Predictions of a model fitted to DFT.

At the ML-r²SCAN level, monoclinic AlBeLiSi₃As₆ (space group P2₁) shows a predicted band gap of 1.4 eV.

According to ML-r2SCAN+rVV10, triclinic Sr₂CaSn₂Ge₂PbCl₁₆ (space group P-1) has a predicted band gap of 3.2 eV.